# Neural-network predictions for real and hypothetical materials (not simulated directly)

Q: What does ML-r²SCAN give for Ba5Na4Li6O10 (space group P-1)?
A: The r2SCAN-calculated ε_inf is 3.48.

Task: estimate the ML-r²SCAN result for GeNiN2 (space group #26).
Answer: r2SCAN-calculated ε_inf 8.1

Task: estimate the ML-r2SCANh result for Mg2Ge3O8 (space group #10).
Answer: clamped-ion dielectric permittivity ε(∞) 3.21

Q: What does ML-r²SCAN give for Ga2CdSe2S2 (space group #16)?
A: The clamped-ion dielectric permittivity ε(∞) is 5.90.

Task: estimate the ML-r²SCAN result for BaThO3 (space group P-1).
Answer: r2SCAN-calculated ε_inf 3.97

Q: What does ML-HSE06, on the structure from r2SCANh give for PdLa3O6 (space group #10)?
A: The HSE06 electronic dielectric constant is 4.95.

Q: What does ML-r²SCAN give for Cu2AmO10P2 (space group #33)?
A: The clamped-ion dielectric permittivity ε(∞) is 4.39.

Q: What does ML-r²SCAN give for Mo7Fe2Sr7Ba14O45 (space group #13)?
A: The r2SCAN-calculated ε_inf is 4.57.